# Properties predicted by machine learning for possibly hypothetical materials (not first-principles results)

Task: estimate the ML-r²SCAN+U result for VWO5 (P2_12_12_1).
Answer: bulk modulus B0 69 GPa

Q: What does ML-r2SCAN give for the SmHfB4 (11-24) surface (P6/mmm)?
A: The surface formation energy is 2.45 J/m^2.